Estimates, from a fitted model

Columns: ML-estimated band gap [eV]; ML-estimated bulk modulus [GPa]; ML-estimated melting point [kelvins]; ML-estimated static dielectric constant; ML-estimated enthalpy of formation [eV/atom]
CsAsSe3 | 1.7, 12.0, 696, 10, -0.59
SrZrO0.65S2.35 | 2.4, 84, 1763, 45, -2.42
TiTeP3Au3S9 | 1.3, 22.4, 844, 13, -0.42
Bi2I0.8SeBr1.2O11 | 3.7, 46.5, 769, 18, -0.64
AlSb0.99P0.01 | 1.6, 58, 1282, 12, -0.26
KGeC2H4F (P21/c) | 4.9, 11.8, 421, 5.2, -0.56
MgO4Pr2 (No. 12) | 4.7, 135, 2148, 25, -3.51
I0.1Cl0.9 (No. 58) | 2.6, 7.9, 277, 4.7, -0.23